These calculated values have been blurred a little, so none is exact.

If approximate hybrid DFT (HSE06) is used for interstitial Na (Na$_\text{i}$) diffusion in ordered crystalline IGZO (#10, q = +1), the resulting migration barrier (along [0 1 0]) is about 0.5 eV.
Approximate DFT (r2SCAN) puts the migration barrier (in all three dimensions) for Br migration by the interstitial mechanism in ZnSe (F-43m, zinc-blende, charge +1) at about 0.19 eV.
At the approximate hybrid DFT (HSE06) level, the migration barrier (in all three dimensions) for interstitial Zn (Zn$_\text{i}$) diffusion in fluorite-type calcium fluoride (#225, q = +2) is 1.99 eV.
For reference, the approximate hybrid DFT (HSE06) migration barrier (in all three dimensions) for Ni migration by the interstitial mechanism in ZnTe (F-43m, zinc-blende, charge 0) is 0.0 eV.
In this work, the migration barrier (within the (0 0 1) plane) for interstitial Cr (Cr$_\text{i}$) diffusion in aluminum nitride (q = 0) (remark: At the highest saddle the closed shell isn't the lowest electronic state; If the spin changes on the way, to 4 unpaired electrons, the barrier in r2SCAN could be as low as 1.31 eV; If the spin changes on the way, to 4 unpaired electrons, the barrier in HSE06 could be as low as 1.23 eV; If the spin changes on the way, to 2 unpaired electrons, the barrier in r2SCAN in the smaller cell could be as low as 1.58 eV) at the approximate DFT (r2SCAN) level is 2.93 eV.
In the approximate hybrid DFT (HSE06) description of interstitial vanadium diffusion in monoclinic zirconium dioxide (#14, q = +5), the migration barrier (along [1 0 1]) is 1.97 eV.
For Ti migration by the interstitial mechanism in BeO (P63mc, wurtzite, charge +2, unpaired electrons: 2), we find the approximate DFT (r2SCAN) migration barrier (within the (0 0 1) plane) to be 1.10 eV.
If approximate DFT (r2SCAN) is used for diffusion of Co-site Si via Co vacancies in hcp cobalt (#194), the resulting migration barrier (within the (0 0 1) plane) is 0.58 eV.
For interstitial Br (Br$_\text{i}$) diffusion in bixbyite indium(III) oxide (#206, q = -1) (remark: In r2SCAN a form with the displaced host atom further from the guest, or the host further rearranged, lies up to 0.3 eV below the lowest compact form), approximate hybrid DFT (HSE06) gives the migration barrier (in all three dimensions) as about 1.95 eV.
For In migration by the interstitial mechanism in SrTiO3 (I4/mcm, tetragonal, charge +3), the migration barrier (in all three dimensions) expected from approximate DFT (r2SCAN) is 0.8 eV.
In the approximate DFT (r2SCAN) description of Cu migration by the vacancy mechanism in Ru (P63/mmc, hcp, on Ru's site, paired with a vacancy of Ru), the migration barrier (in all three dimensions) is about 1.8 eV.
Within the approximate DFT (r2SCAN) approximation, the migration barrier (in all three dimensions) for interstitial Ga (Ga$_\text{i}$) diffusion in bixbyite indium(III) oxide (#206, q = +3) takes the value 0.82 eV.
Within approximate DFT (r2SCAN), the migration barrier (in all three dimensions) for interstitial vanadium diffusion in zinc-blende boron nitride (#216, q = +2, unpaired electrons: 3) (remark: If the spin changes on the way, to 1 unpaired electrons, the barrier in r2SCAN could be as low as 1.42 eV; If the spin changes on the way, to 1 unpaired electrons, the barrier in HSE06 could be as low as 1.44 eV) comes to about 2.02 eV.
The approximate DFT (r2SCAN) data give the migration barrier (along [0 0 1]) for N migration by the vacancy mechanism in HfO2 (Pca21, polar orthorhombic, on O's site, paired with a vacancy of O, charge -1) (remark: The program warned of excitonic_instability at the lowest form or on the highest hop, so an electronic state may not be the lowest; At the highest saddle the closed shell isn't the lowest electronic state; If the spin changes on the way, to 2 unpaired electrons, the barrier in HSE06 could be as low as 3.03 eV) as about 3.04 eV.
The approximate DFT (r2SCAN) number for the migration barrier (within the (0 0 1) plane) of F migration by the interstitial mechanism in WSe2 (P63/mmc, bulk 2H, charge -1) (remark: r2SCAN's barrier changed by -0.10 eV from the smaller supercell to the larger, so it may not be converged in the cell's size) is about 1.7 eV.
Question: For diffusion of Mo-site Pd via Mo vacancies in molybdenum, what is the migration barrier (in all three dimensions) in approximate DFT (r2SCAN)? Answer: 1.1 eV.
The migration barrier (within the (0 0 1) plane) for diffusion of Si-site Ga via Si vacancies in 4H-silicon carbide (#186, q = -1, unpaired electrons: 2), according to approximate DFT (r2SCAN), is 4.39 eV.
The migration barrier (in all three dimensions) for diffusion of Ga-site Al via Ga vacancies in gallium antimonide (q = -3), according to approximate DFT (r2SCAN), is 1.5 eV.
